an ML model of the study of a defect (r2SCAN, against HSE06's band edges) predicts that H in an interstitial position in triclinic Ta3Bi7O18 (P1) (remark: further charges may be stable) has a defect formation energy for a midgap Fermi level, minimized over the allowed atomic chemical potentials of 0.26 eV.
ML-r2SCAN with HSE06 band edges predicts that a P interstitial in monoclinic Sr5P8 (C2/m) (remark: further charges may be stable) has a (-/0) thermodynamic transition level above the valence band edge of 1.11 eV.
ML-r2SCAN+rVV10 predicts that single-layer GaSe on a RuAl(110) electrode has an unrelaxed W_sep of 1.09 J m⁻².
ML-r2SCAN meta-GGA predicts that trigonal GaSiO3 (P-31m) has a static relative permittivity of 7.9.
ML-r2SCAN+rVV10 with HSE06 band edges gives Te on Al's site in LiMg2Al2PTe4 (P21) (remark: further charges may be stable) a (0/+) thermodynamic transition level above the valence band edge of 1.04 eV.
ML-r2SCAN+rVV10 predicts that amorphous silicon niobium oxynitride (Si0.81Nb0.19O0.759N0.891) (remark: a learned potential made the glass) has a density of 3.33 g/cm^3.
ML-r2SCAN+rVV10 with HSE06 band edges gives single-layer BiOCl on a TiTe2 electrode (remark: this method failed a lab check) a barrier height ΦBn of 0.31 eV.
ML-r2SCAN+rVV10 predicts that CoAl(110)/BaWO4(101) (remark: this method failed a lab check) has a separation work of 0.52 J m⁻².
ML-r2SCAN+rVV10 gives amorphous niobium yttrium oxynitride (Nb0.6Y0.4O1.278N0.548) (remark: a learned potential made the glass) a ΔEf of -2.76 eV per atom.
an ML model of a dielectric-dependent hybrid with spin–orbit coupling gives a β-Al0.75In0.25GaO3/β-(Al0.25Ga0.75)2O3 heterostructure on β-Al0.25Ga1.75O3(−201) (remark: this method failed a lab check) a conduction band offset of β-Al0.5Ga1.5O3 with respect to β-Al0.75In0.25GaO3 of -0.17 eV.
ML-r2SCAN meta-GGA gives a (10-1)-oriented surface of monoclinic GaPtRh6 (C2/m) an E_surf of 2.22 J m⁻².
ML-r2SCAN meta-GGA gives hexagonal Ag2Pd6Ge (P-62m) a shear modulus of 37.0 GPa.
ML-r2SCAN meta-GGA predicts that trigonal Nb3Si2Te10 (P-3m1) has a shear modulus of 14.7 GPa.
ML-RPBE predicts that a (0001)-oriented surface of rhombohedral Pd2Co2C (R-3m) has a ΔE_ads(OOH) at the RPBE level of 4.18 eV.
ML-HSE06 with spin–orbit coupling predicts that GaP/Al0.125Ga0.875As on InP(001) (remark: this method failed a lab check) has a valence band offset of GaP with respect to Al0.125Ga0.875As of -0.14 eV.
ML-HSE06 hybrid DFT gives NaBaRhH6 (F-43m) a predicted E_gap of 4.31 eV.